Machine-learning estimates, not calculations

Task: estimate the surrogate r2SCAN+rVV10 result for R$\bar{3}$m SmSI(0001) covered by Pnnm PtO$_2$(100).
Answer: work of separation W$_{sep}$ 0.41 J/m2

Q: What does surrogate r2SCAN+rVV10 give for I4$_1$/amd Mo$_2$N(001) covered by I4/mcm Co$_2$B(110)?
A: The work of separation W$_{sep}$ is 3.92 J/m2.

Q: What does surrogate r2SCAN+rVV10 give for I4/mcm V5Si3(101) on Im-3m Ta(111)?
A: The work of separation W$_{sep}$ is 4.62 J/m2.

Task: estimate the surrogate r2SCAN+rVV10 result for Pbca ZnSb(001) covered by R$\bar{3}$m Bi$_2$Te$_2$S(0001).
Answer: work of separation W$_{sep}$ 0.25 J/m2

Task: estimate the surrogate r2SCAN+rVV10 result for Pnnm OsP$_2$(001) covered by Pm$\bar{3}$m LaB$_6$(111) (remark: this method failed a lab check: work of separation).
Answer: work of separation W$_{sep}$ 2.43 J/m2

Q: What does surrogate r2SCAN+rVV10 give for P2$_1$/m ZrSe$_3$(001) covered by Fdd2 Y$_3$Ge$_5$(001) (remark: this method failed a lab check: work of separation)?
A: The work of separation W$_{sep}$ is 0.44 J/m2.

Task: estimate the surrogate r2SCAN+rVV10 result for the interface between Au(111) and MgF$_2$(110) (remark: this method failed a lab check: a work of adhesion's change between two substrates).
Answer: work of separation W$_{sep}$ 0.45 J/m2

Task: estimate the surrogate r2SCAN+rVV10 result for Fm$\bar{3}$m LaMg$_3$(110) covered by Fm$\bar{3}$m ThN(100).
Answer: work of separation W$_{sep}$ 1.46 J/m2

Q: What does surrogate r2SCAN+rVV10 give for R$\bar{3}$m KDyS$_2$(0001) covered by Pnma PtSi(101) (remark: this method failed a lab check: work of separation)?
A: The work of separation W$_{sep}$ is 0.41 J/m2.

Task: estimate the surrogate r2SCAN+rVV10 result for Pcca BiGaO$_3$(100) covered by C2/c Al$_2$Ge$_2$O$_7$(11$\bar{1}$).
Answer: work of separation W$_{sep}$ 1.25 J/m2

Task: estimate the surrogate r2SCAN+rVV10 result for I$\bar{4}$2d ZnSnSb$_2$(110) covered by Fm$\bar{3}$m PbSe(110).
Answer: work of separation W$_{sep}$ 0.87 J/m2

Q: What does surrogate r2SCAN+rVV10 give for I4/mcm CoSn$_2$(100) covered by Pm$\bar{3}$m ZrRh$_3$(111)?
A: The work of separation W$_{sep}$ is 2.78 J/m2.

Q: What does surrogate r2SCAN+rVV10 give for P63/mmc RhTe(10-10) on Im-3m Na(111)?
A: The work of separation W$_{sep}$ is 1.27 J/m2.

Q: What does surrogate r2SCAN+rVV10 give for Pm$\bar{3}$m MgPd(111) covered by Pm$\bar{3}$m TmMg(100)?
A: The work of separation W$_{sep}$ is 3.15 J/m2.

Task: estimate the surrogate r2SCAN+rVV10 result for P6$_3$/m Sr$_3$GaN$_3$(0001) covered by R$\bar{3}$m NaTmS$_2$(0001).
Answer: work of separation W$_{sep}$ 0.73 J/m2

Task: estimate the surrogate r2SCAN+rVV10 result for Pbcn BiVO$_4$(010) covered by P4$_2$/mnm MoO$_2$(100) (remark: this method failed a lab check: work of separation).
Answer: work of separation W$_{sep}$ 1.06 J/m2